Surrogate-model predictions

Q: What does surrogate r2SCAN give for vacancy-mediated Bi_C (V_C partner) in the -2 charge state in SiC [P63mc] (4H)?
A: The long-range migration barrier is 4.51 eV.